ML-r²SCAN+rVV10 predicts that monolayer α-In2Se3 (octahedral In down) on Rh(111) has a unrelaxed work of separation of 1.82 J/m².

ML-HSE06 + SOC predicts that the junction between InₓAl₁₋ₓP (x = 0.75) and In₀.₁₂₅Al₀.₇₅Ga₀.₁₂₅As₀.₆₈₇₅Sb₀.₃₁₂₅, strained to GaAs (001) (remark: this method failed a lab check) has an electron barrier from the first layer into the second of -0.03 eV.